Compound, Space group, System, Theory, Remark, Result
Na₂HgS₂, Pbca, (201)-oriented surface, ML-r²SCAN, -, ionization potential 4.9 eV
U₂Sn₃S₃O₁₆F₁₀, P2₁/c, -, ML-r²SCAN+rVV10, -, formation energy from the elements -2.4 eV per atom
Pd₂Cd₃, P4₁32, (110)-oriented surface, ML-r²SCAN, -, WF 4.1 eV
CsBi₃Se₅, Pnma, -, ML-r²SCAN+rVV10, -, "average LTC at 300 K excluding isotope scattering, from r2SCAN Boltzmann transport calculations 0.6 W m-1 K-1"
Cu2AgP2, P-1, -, ML-r²SCAN+rVV10, -, plasma frequency 3.2 eV
Ga₂SiO₅, P6₃/mmc, "silicon-on-gallium antisite (Si_Ga), in the growth that favours it most", ML-r²SCAN with HSE06 band edges, further charges may be stable, midgap formation energy -0.2 eV
RhIrZn₂, Fm3̄m, -, ML-r²SCAN, -, shear modulus μ 85 GPa
a-HfSiO₄ covered by Al₃Y, -, -, ML-r²SCAN, a learned potential made the glass; this method failed a lab check, WF_eff 3.8 eV
"Sr₀.₅Pb₀.₅SnO₃–LaScO₃ heterointerface, pseudomorphic on KTaO₃(001)", -, -, an ML model of a dielectric-dependent hybrid with spin–orbit coupling, this method failed a lab check, conduction band offset ΔEc (positive if lower in Sr₀.₅Pb₀.₅SnO₃) 2.4 eV
NaH₆TeO₆F, R3, arsenic atom occupying a tellurium lattice site (As_Te), "an ML model of the study of a defect (r²SCAN+rVV10, against HSE06's band edges)", further charges may be stable, "defect formation energy E_f (EF at midgap, most favorable chemical potentials) 1.5 eV"
CaNi₂F₆, C2/m, -, ML-r²SCAN, without LO-TO splitting, highest optical phonon frequency at Γ 486 cm-1
Sb(0001)/Ti-terminated Ti₅Si₃(0001) (Mn5Si3 type), -, -, ML-r²SCAN+rVV10, this method failed a lab check, work of interfacial separation per unit area 1.9 J m-2
RhPd₂Pt, P4mm, (100)-oriented surface, ML-r²SCAN, -, WF 4.8 eV
BaPb₂Hf₂S₇, Cmc2₁, -, "ML-HSE06 with spin-orbit coupling where it matters, averaged at 300 K, over all directions", -, ⟨mh*⟩ (HSE06) 0.8 m_0
BaSm₂S₄, Pnma, -, ML-r²SCAN, -, shear modulus μ 32 GPa
Na₄Au₄I₂₁F₃, P1̄, -, ML-r²SCAN+rVV10, -, hole mass 1.5 m_0
LaTiTeO₆, P3̄1c, -, ML-r²SCAN, -, predicted electronic band gap 0.0 eV
Hf₄CoP, P4/mcc, (210)-oriented surface, ML-r²SCAN, -, WF 3.9 eV
Ir₂Au₃, R3̄m, -, ML-r²SCAN, -, formation energy from the elements 0.1 eV per atom
Mg₃Pd₂Ga, Fd3̄m, -, ML-r²SCAN, -, predicted electronic band gap 0.0 eV
LaCuAs₂, I4/mmm, -, ML-r²SCAN, -, plasma frequency 4.8 eV
Hg0.375Mg0.625Te/InSb on Hg0.3125Mg0.6875Te(001), -, -, ML-HSE06 with spin–orbit coupling, this method failed a lab check, valence band offset ΔEv (positive if lower in InSb) -0.9 eV
ZnPd2, C2/m, (10-1) surface, ML-r²SCAN, -, surface energy 1.5 J m-2
a-Al₂O₃ covered by MoSb, -, -, ML-r²SCAN, a learned potential made the glass; this method failed a lab check, WF_eff 4.6 eV